Values estimated by a neural network (not simulated directly).

rhombohedral Nb2VGeB2 (space group R-3) by ML-DFT-r2SCAN => interband ε2 (5 eV) 12.4
tetragonal Nb2ScPd intermetallic (space group P4/mmm) by ML-DFT-r2SCAN => interband ε2 (5 eV) 10.9
cubic magnesium chromium silver germanide MgCrAgGe (space group F-43m) by ML-DFT-r2SCAN => interband ε2 (5 eV) 6.72
orthorhombic barium iridium carbide BaIrC2 (space group Amm2) by ML-DFT-r2SCAN => interband ε2 (5 eV) 4.99